ML estimates for real and hypothetical materials (not first-principles results):

When copper containing dissolved technetium at 650 kelvin is calculated with ML-r2SCAN meta-GGA, the free energy of solute segregation to grain boundaries is -0.30 eV.
We ran ML-r2SCAN meta-GGA on monoclinic BaSrPdO<sub>3</sub> (2 0 -1) (space group P2/c) (from the bulk band edges) and found that its ionization energy is 2.52 eV.